Rough figures, taken from calculations and perturbed at random

polar orthorhombic HfO2 (Pca2_1), nearest-neighbor F_O–Mg_Hf pair / approximate hybrid DFT (HSE06) / pair binding energy (positive = bound) for (F_O–Mg_Hf) (q = -1) formed from F_O (q = +1) + Mg_Hf (q = -2): 1.09 eV